Estimated by a model fitted to DFT

[surrogate r²SCAN+rVV10] I4/m Zr5Te4(100) on R-3m RbLaO2(10-14) (remark: this method failed a lab check: work of separation): interfacial work of separation = 0.3 J m⁻²
[surrogate r²SCAN+rVV10] Ti3AlN(110) (Pm-3m)/MnSb(10-10) (P63/mmc): interfacial work of separation = 3.14 J m⁻²